glassy 31.3Ta2O5–21.4Al2O3–24.4MgO–22.9SiO2 (mol%); ML-DFT-r2SCAN (remark: a learned potential made the glass); dielectric constant κ (static) 11.3
CaB2S4(111) surface (space group Pbcn); ML-r²SCAN+rVV10; ionization potential 6.14 eV